Cu6Zn3As4S12 in R3 was studied in ML-r²SCAN, where its elastic tensor component C44 equals 32 GPa.
Li6MnCo in P4/mmm was studied in ML-r²SCAN, where its elastic tensor component C44 equals 28 GPa.
Zr2TaAl6In6Co in P4/mmm was studied in ML-r²SCAN, where its elastic tensor component C44 equals 50 GPa.
HfIr2Pt in P4/mmm was studied in ML-r²SCAN, where its elastic tensor component C44 equals 212 GPa.
Within ML-r²SCAN, La2Ru4SbMg3 in P-4m2 is found to have an elastic tensor component C44 of 28 GPa.
Mg3BeTe4 in R-3 was studied in ML-r²SCAN, where its elastic tensor component C44 equals 14 GPa.
Sr7H12Br2 in P-6 was studied in ML-r²SCAN, where its elastic tensor component C44 equals 29 GPa.
Within ML-r²SCAN, VIr5 in C2/m is found to have an elastic tensor component C44 of 235 GPa.
Within ML-r²SCAN, La3Ni4Sb2 in C2/m is found to have an elastic tensor component C44 of 34 GPa.
Within ML-r²SCAN, Ba3Sr9Ga7Au4 in Im-3m is found to have an elastic tensor component C44 of 16 GPa.
CaMgGa8Co2Ru2 in I-4 was studied in ML-r²SCAN, where its elastic tensor component C44 equals 58 GPa.
Within ML-r²SCAN, Zr2CuZn3 in Pmm2 is found to have an elastic tensor component C44 of 70 GPa.
Within ML-r²SCAN, Ni3Be2Zn2 in I4/mmm is found to have an elastic tensor component C44 of 115 GPa.
Within ML-r²SCAN, LuGaN in Pnma is found to have an elastic tensor component C44 of 84 GPa.
Cu3Te2Ir5Pd24 in P-3m1 was studied in ML-r²SCAN, where its elastic tensor component C44 equals 50 GPa.
Within ML-r2SCAN+rVV10, Y4SiBi2 in I-42d is found to have an elastic tensor component C44 of 28 GPa.
Within ML-r²SCAN, AlZn2Hg2Ge in P4/m is found to have an elastic tensor component C44 of 10 GPa.
Si2P4SeO14 in I-4 was studied in ML-r2SCAN+rVV10, where its elastic tensor component C44 equals 27 GPa.
ScZr2Ga in Fm-3m was studied in ML-r²SCAN, where its elastic tensor component C44 equals 57 GPa.
Within ML-r²SCAN, ZnSc5Se4 in I4/m is found to have an elastic tensor component C44 of 36 GPa.
Ti15Be5GeSb3 in P6_3/mmc was studied in ML-r²SCAN, where its elastic tensor component C44 equals 74 GPa.
Within ML-r²SCAN, LaTi5In6 in Immm is found to have an elastic tensor component C44 of 69 GPa.
Within ML-r²SCAN, Sn8Ca in I4/mmm is found to have an elastic tensor component C44 of 13 GPa.
Sr6NiGe3Pt2 in P1 was studied in ML-r²SCAN, where its elastic tensor component C44 equals 23 GPa.